Estimated by a model fitted to DFT

compound; space group; system; theory; result
alpha-Al2O3; R-3c; Be on Al's site next to Sr on Al's site; estimated HSE; pair binding energy for neutral pair from neutral constituents (> 0 is attractive) 1.43 eV
scandium(III) oxide; #206; vacancy-mediated Te diffusion on the O sublattice, bixbyite, q=0; ML-estimated r²SCAN; migration barrier 3.26 eV